Estimates for ideal, clean interfaces

a trigonal Sb2Te(0001)/tetragonal Sn(101) stack was studied in estimated r2SCAN+rVV10, where its work of separation equals 0.55 J/m².
Within estimated r2SCAN+rVV10, Sn(100) on Sn-ended Zr2SnC(0001) (211 MAX structure) (remark: this method has passed no lab check, and failed one on pairs that react) is found to have a work of separation of 1.52 J/m².
a B2 LiTl(100)/delafossite PtCoO2(0001) stack was studied in estimated r2SCAN+rVV10, where its work of separation equals 4.3 J/m².
an α-Al(100)/C49 HfGe2(010) stack was studied in estimated r2SCAN+rVV10, where its work of separation equals 2.3 J/m².
a rhombohedral Ni3Se2(01-12)/tetragonal Cu2HgSiTe4(001) stack was studied in estimated r2SCAN+rVV10 (remark: this method failed a lab check: work of separation), where its work of separation equals 0.42 J/m².
Within estimated r2SCAN+rVV10, a tetragonal HgCdTe2(001) [zincblende (100)]/NaCl-type KH(100) stack is found to have a work of separation of 0.45 J/m².
C2/m Sr2Ru3O10(100) on Pm-3m TaIr3(110) was studied in estimated r2SCAN+rVV10, where its work of separation equals 3.41 J/m².
a hexagonal YB2(11-20)/double perovskite Ca3WO6(010) stack was studied in estimated r2SCAN+rVV10 (remark: this method failed a lab check: work of separation), where its work of separation equals 2.41 J/m².
Fm-3m LaMg3(111) on P-31m Ta2N(0001) was studied in estimated r2SCAN+rVV10, where its work of separation equals 3.13 J/m².
Pnma ZrPtGe(001) on Pm-3m TbZn(111) was studied in estimated r2SCAN+rVV10, where its work of separation equals 3.42 J/m².
Within estimated r2SCAN+rVV10, a cubic LaPt2(111)/rhombohedral Ti5Al2C3(0001) stack is found to have a work of separation of 3.42 J/m².
Within estimated r2SCAN+rVV10, an orthorhombic Ta5B6(010)/cubic YP(100) stack is found to have a work of separation of 2.07 J/m².
a hexagonal Ti3Se4(10-10)/hexagonal HfB2(10-11) stack was studied in estimated r2SCAN+rVV10, where its work of separation equals 1.79 J/m².
Within estimated r2SCAN+rVV10, a cubic RhSi(111)/L12 TmIn3(111) stack is found to have a work of separation of 3.02 J/m².
Ti(0001) deposited on monoclinic tungsten trioxide-type WO3(010) was studied in estimated r2SCAN+rVV10 (remark: this method failed a lab check: a work of adhesion's change between two substrates), where its work of separation equals 3.9 J/m².
a rhombohedral BaSnF6(01-12)/cubic NaF(100) stack was studied in estimated r2SCAN+rVV10, where its work of separation equals 0.33 J/m².
Within estimated r2SCAN+rVV10, Os(0001) on GaN(11−20) (wurtzite structure) (remark: this method failed its lab check) is found to have a work of separation of 2.56 J/m².
Within estimated r2SCAN+rVV10, a cubic TiW(111) [bcc (111)]/hexagonal Nd(0001) stack is found to have a work of separation of 3.3 J/m².
a face-centered cubic Pd(111)/hexagonal FeSn(0001) stack was studied in estimated r2SCAN+rVV10, where its work of separation equals 4.27 J/m².
Within estimated r2SCAN+rVV10, a cubic V3Si(110)/tetragonal Mo3B2(100) stack is found to have a work of separation of 5.8 J/m².
Within estimated r2SCAN+rVV10, Fddd TiSi2(001) on Pm-3m ScPt3(111) is found to have a work of separation of 4.27 J/m².
a cubic V3Sn(110)/tetragonal Nb4O5(100) stack was studied in estimated r2SCAN+rVV10, where its work of separation equals 4.89 J/m².
an orthorhombic HfSi(110)/cubic ZrMo2(100) stack was studied in estimated r2SCAN+rVV10, where its work of separation equals 4.15 J/m².
Within estimated r2SCAN+rVV10, a MAX-phase Zr2InN(0001)/orthorhombic PtSi(101) stack is found to have a work of separation of 4.3 J/m².